Neural-network predictions (not simulated directly)

ML-r²SCAN+rVV10 run on ThBi₃Te₂As₁₀ in C2/m finished: shear modulus = 22.8 GPa
ML-GGA-PBEsol run on Li₂CuScC₂ in R-3m finished: shear modulus = 53 GPa
ML-r²SCAN+rVV10 run on Ge₆CP₂S₃ in C2/m finished: shear modulus = 26.7 GPa
ML-r²SCAN run on DyMnAl in Imma finished: shear modulus = 53 GPa
ML-r²SCAN run on La2B3Cl in P-6m2 finished: shear modulus = 52 GPa
ML-r²SCAN run on CaGdAlTiO₆ in P2₁ finished: shear modulus = 112 GPa
ML-r²SCAN+D4 run on Nb7V2S9 in C2 finished: shear modulus = 78 GPa
ML-r²SCAN run on BaSrNiFe in P4/mmm finished: shear modulus = 11.2 GPa
ML-r²SCAN run on Cu₃MgW₄O₁₆ in P1 finished: shear modulus = 58 GPa
ML-r²SCAN+rVV10 run on Cs3SmSb2S8 in P21/c finished: shear modulus = 10.2 GPa
ML-r²SCAN run on LaNiGa2Al in I-4m2 finished: shear modulus = 52 GPa
ML-r²SCAN run on LuCoGe2 in Cmcm finished: shear modulus = 45.0 GPa
ML-r²SCAN run on InFeMo2O6 in Amm2 finished: shear modulus = 58 GPa
ML-r²SCAN+rVV10 run on Sn₄Al₆O₁₃ in I-43m finished: shear modulus = 32.8 GPa
ML-r²SCAN run on Sc₄GaAlO in Cmcm finished: shear modulus = 56 GPa
ML-r²SCAN+rVV10 run on La₄SnBiSe₂ in P2/m finished: shear modulus = 33.8 GPa